Estimated by a model fitted to DFT

| compound | symmetry | case | functional | remark | result |
|---|---|---|---|---|---|
| β-Ga2O3 | - | V_Ga-Co_i complex | ML-predicted HSE06 | shallow levels aren't counted | transition level above valence band (-1/-2) 3.9 eV |
| BN | F-43m | vacancy on the N site paired with a Na_i interstitial | surrogate HSE06 | - | binding energy when E_F lies at mid-gap 0.14 eV |
| Sc2O3 | - | interstitially diffusing W, q = +6, bixbyite | ML-estimated r2SCAN | - | migration energy 2.64 eV |
| bixbyite In2O3 | Ia-3 | Mo on In's site next to Mo on In's site | ML-estimated HSE06 | - | charge-neutral pair binding energy -0.67 eV |
| SiC | P63mc | Cr on interstitial sites in the +3 charge state, 4H | ML-predicted HSE06 | - | energy barrier for diffusion (excluding formation) 3.05 eV |
| ZrN | Fm-3m | vacancy-assisted Sn on N sites (with V_N), rock-salt | estimated r2SCAN | - | kinetic barrier to long-range diffusion 4.2 eV |
| InGaZnO4 | P2/m | nearest-neighbour configuration of Ag at a site normally held by Zn and Hf at a site normally held by In, an ordered alloy | ML-HSE06 | shallow levels aren't counted | transition level below conduction band (+1/0) 2.3 eV |
| zinc-blende CdTe | - | interstitial Cl atom directly beside one Ta atom in place of a host Cd atom | ML-estimated HSE06 | shallow levels aren't counted | transition level below conduction band (+2/0) 1.24 eV |
| zinc-blende ZnTe | - | single S atom replacing Te directly beside the Cl_Te substitutional defect | ML-HSE06 | shallow levels aren't counted | ε(+1/-1) above the valence band maximum 1.77 eV |
| zinc-blende GaAs | F-43m | nearest-neighbour configuration of the In_Ga substitutional defect and the Mn interstitial | estimated HSE06 | - | Fermi-level-dependent binding energy at mid-gap 0.11 eV |
| LaAlO3 | - | interstitially diffusing Sb in charge state -1, rhombohedral | ML-estimated HSE06 | - | kinetic barrier to long-range diffusion 0.87 eV |
| 2H-MoS2 | P63/mmc | V_S vacancy next to a Ni interstitial | ML-estimated HSE06 | shallow levels aren't counted | E(+1/0) − E_VBM 0.21 eV |
| zinc-blende InP | - | single Cu atom replacing In immediately neighbouring the Mg_In substitutional defect | surrogate HSE06 | shallow levels aren't counted | position of the -2/-3 level above the VBM 0.89 eV |
| BAs | F-43m | N migration by the interstitial mechanism, zinc-blende, charge 0 | ML-HSE06 | - | kinetic barrier to long-range diffusion 1.73 eV |
| litharge-type SnO | - | Y atom at an interstitial site, q = +3 | surrogate r2SCAN | - | migration enthalpy 0.98 eV |
| NiSi | - | vacancy-mediated O_Ni (V_Ni partner), orthorhombic | surrogate r2SCAN | - | migration energy 2.28 eV |